Surrogate-model predictions

At the ML-estimated r2SCAN level, Re migration by the interstitial mechanism in InP in F-43m (zinc-blende, charge +2) shows a migration barrier of 1.25 eV. According to ML-estimated r2SCAN, mobile interstitial N carrying total charge +3 in Y2O3 in Ia-3 (bixbyite) has a migration barrier of 0.97 eV. At the ML-r2SCAN level, Ba interstitial in the +2 charge state in In0.5Ga0.5As, with In and Ga in alternate (001) planes (the real alloy is mostly random) shows an energy barrier for diffusion (excluding formation) of 1.2 eV. According to ML-HSE06, the Be_Sn–V_Sn complex, q = -6 in SnO2 in P42/mnm (rutile) has a migration enthalpy of 1.83 eV. At the ML-r2SCAN level, Sc(Ga) diffusing via V(Ga) in charge state -1 in zinc-blende GaSb shows a migration barrier of 1.69 eV. According to ML-predicted r2SCAN, the 0 state of interstitially diffusing Co in zinc-blende CdTe has an energy barrier for diffusion (excluding formation) of 0.39 eV. According to ML-HSE06, Pd_int(+3) in zircon, ZrSiO4 has a long-range migration barrier of 0.83 eV. At the estimated r2SCAN level, I(O) diffusing via V(O), q = +1 in SiO2 (α-quartz) shows a rate-limiting migration barrier of 4.78 eV. At the ML-estimated r2SCAN level, the Mn interstitial in charge state +1 in TiO2 in P42/mnm (rutile) shows an activation energy for migration of 1.13 eV. At the surrogate r2SCAN level, Sn(i) in charge state 0 in SiC in F-43m (3C) shows an activation energy for migration of 2.68 eV. According to estimated HSE06, mobile interstitial Mn carrying total charge 0 in hafnon, HfSiO4 has a migration barrier of 0.5 eV. At the ML-predicted r2SCAN level, diffusing B interstitials carrying total charge +1 in polar orthorhombic HfO2 shows a hopping barrier for long-range diffusion of 1.11 eV. According to ML-r2SCAN, interstitial S diffusion in WSe2 in P63/mmc (bulk 2H, charge +2) has a hopping barrier for long-range diffusion of 1.09 eV. According to ML-r2SCAN, diffusing P interstitials carrying total charge +5 in wurtzite GaN has a migration enthalpy of 2.43 eV. At the surrogate r2SCAN level, Hf migration by the vacancy mechanism in BAs in F-43m (zinc-blende, on B's site, paired with a vacancy of B, charge -2) shows a migration barrier of 3.83 eV. At the ML-r2SCAN level, copper hopping via vacancies in La2O3 in P-3m1 (hexagonal, on La's site, paired with a vacancy of La, charge -4) shows a migration barrier of 1.66 eV. At the estimated HSE06 level, P migration by the interstitial mechanism in ZnSe in F-43m (zinc-blende, charge +3) shows a migration barrier of 1.25 eV. According to ML-r2SCAN, vacancy-mediated S_Ir (V_Ir partner) in Ir in Fm-3m (fcc) has a migration barrier of 1.68 eV. According to ML-estimated r2SCAN, As_int(-1) in Cu2O in Pn-3m (cuprite) has a rate-limiting migration barrier of 0.59 eV. At the surrogate HSE06 level, interstitial Ge atoms in charge state -2 in Al2O3 in R-3c (corundum) shows an energy barrier for diffusion (excluding formation) of 1.58 eV. At the estimated r2SCAN level, C_Si–V_Si pair [+2] in Si (diamond-cubic) shows a kinetic barrier to long-range diffusion of 2.43 eV. According to ML-estimated r2SCAN, Te hopping via vacancies in Au in Fm-3m (fcc, on Au's site, paired with a vacancy of Au) has a migration enthalpy of 0.83 eV. According to estimated HSE06, Ca_Ge + V_Ge complex with charge -6 in GeO2 in P42/mnm (rutile) has a kinetic barrier to long-range diffusion of 2.48 eV. At the surrogate HSE06 level, Sb on interstitial sites in charge state -1 in zinc-blende AlAs shows a migration energy of 0.96 eV. At the ML-r2SCAN level, Mn(i) [+3] in LiTaO3 (rhombohedral) shows a hopping barrier for long-range diffusion of 1.86 eV. At the ML-predicted r2SCAN level, the Ca_Co-V_Co pair in CoSi2 in Fm-3m (fluorite-type) shows a migration barrier of 3 eV. At the ML-predicted HSE06 level, Cr_int carrying total charge +1 in BN in F-43m (zinc-blende) shows a long-range migration barrier of 1.81 eV. According to ML-predicted HSE06, the Hf interstitial, q = +2 in Y3Al5O12 (garnet) has a diffusion barrier of 1.55 eV. At the surrogate r2SCAN level, interstitial N in charge state 0 in MgO in Fm-3m (rock-salt) shows a diffusion barrier of 1.49 eV. According to ML-r2SCAN, F migration by the vacancy mechanism in TiN in Fm-3m (rock-salt, on Ti's site, paired with a vacancy of Ti) has a migration barrier of 3.79 eV. At the ML-predicted HSE06 level, the +1 state of interstitial Mn atoms in zinc-blende ZnTe shows a long-range migration barrier of 0.48 eV. According to estimated r2SCAN, La_Rh with a neighbouring V_Rh in fcc Rh has a migration enthalpy of 2.21 eV.